A fitted model's guesses for known or invented materials.

At the ML model of the study of adsorption in HSE06 (starting from r²SCAN's structures) level, the (001) surface of IrGa (space group C2/m) shows a CO adsorption energy (HSE06) of -1.64 eV.